Wherever a method is named below, the value is a machine-learned estimate of what it would give, not a calculation or measurement. Some random noise has been added.

With exchange and correlation described by surrogate HSE06, the incremental interstitial binding energy for an extra Ta atom between lattice sites bound to the vacancy-centred As4V cluster in silicon (remark: all defects neutral) is 1.4 eV.
We consider an extra B atom between lattice sites held at a vacancy whose nearest neighbours include four Sn in diamond-cubic Ge (remark: all defects neutral), for which the surrogate HSE06 interstitial-to-cluster binding energy is 4.0 eV.
Result for a carbon–oxygen defect pair (C_Ge–Oᵢ) in zinc-blende SiGe (compositionally ordered alloy), surrogate HSE06 level, Eb for neutral pair from neutral constituents (positive if bound): 0.82 eV.
Note on the Nb_i defect trapped by a dopant-vacancy complex of composition Sb4V in diamond-cubic Ge (Fd-3m) (remark: all defects neutral): stepwise interstitial binding energy with surrogate HSE06 is 1.7 eV.
The entry for the S-Pd pair (S(Si)–Pd(i)) in zincblende Si0.5Ge0.5 (an ordered alloy) records the surrogate HSE06 binding energy (positive if they attract) (between neutral defects) as 1.0 eV.
The surrogate HSE06 result for the overall cluster binding energy (all species neutral, positive when more stable than the fully separated parts) of a vacancy decorated with three C and one P on adjacent substitutional sites in Si is about 3.1 eV.
For a system consisting of the complex formed when the Hf interstitial joins a cluster of one Sb substituted next to a vacancy in diamond cubic Si, the surrogate HSE06 capture energy (drop in energy on adding one neutral interstitial to the neutral cluster) is about 3.5 eV.
We consider the H interstitial neighboring a Re substitutional in α-Ge, for which the surrogate HSE06 binding energy (positive if they attract) (between neutral defects) is 2.1 eV.
For the magnesium-fluorine pair (Mg_Si–F_i) in Si-I, we find the surrogate HSE06 binding energy (positive if they attract) (between neutral defects) to be 2.1 eV.
For a rhenium-on-germanium substitution next to a bismuth-on-silicon substitution (Re_{Ge}–Bi_{Si}) in zinc-blende Si0.5Ge0.5 (an ordered alloy), the complex binding energy (positive means attraction) for neutral defects expected from surrogate HSE06 is about 1.0 eV.
For a Re–Ru defect pair (Re_Si–Ru_Si) in zinc blende SiGe (F-43m, no. 216, an ordered alloy), the binding energy (positive if they attract) (between neutral defects) expected from surrogate HSE06 is about 0.7 eV.
If you need the interstitial detachment energy (cost of moving the added interstitial far from the cluster, all species neutral) for Si containing an extra Ru atom between lattice sites attached to the dopant-decorated vacancy Ge4V, surrogate HSE06 gives 3.5 eV.
In the surrogate HSE06 description of Sc on Si's site next to interstitial Zn in zinc-blende SiGe (F-43m, an ordered alloy), the binding energy of the complex for neutral pair from neutral constituents (> 0 is attractive) is 3.28 eV.
Modelling an interstitial Mn atom added to a complex of one vacancy and four Bi on adjoining lattice sites in diamond-cubic Ge (Fd-3m) (remark: all defects neutral) with surrogate HSE06, one finds that the interstitial trapping energy is 0.9 eV.
For a system consisting of a vacancy whose nearest neighbours include two Sn in diamond-cubic Ge with interstitial Au attached, the surrogate HSE06 interstitial trapping energy (energy before capture minus energy after, neutral charge states throughout) is about 3.8 eV.
In this work, the pair binding energy for neutral defects (energy released on pairing) for Co replacing Ge next to Cr replacing Ge in zinc-blende Si0.5Ge0.5 (alloy in an ordered configuration) at the surrogate HSE06 level is 0.12 eV.
What does surrogate HSE06 give for the capture energy (drop in energy on adding one neutral interstitial to the neutral cluster) of the S2V complex in diamond-cubic germanium (No. 227) with interstitial Ru attached? about 2.8 eV.
Question: For Mn at an interstitial site held at the vacancy-dopant cluster SeV in diamond-cubic germanium (Fd-3m) (remark: all defects neutral), what is the interstitial-to-cluster binding energy in surrogate HSE06? Answer: about 3.5 eV.
